# ML estimates (not simulated directly)

Q: What does ML-r²SCAN give for the (100) surface of Ag2GaAlS4 (space group I-42m)?
A: The surface energy γ is 0.54 J/m^2.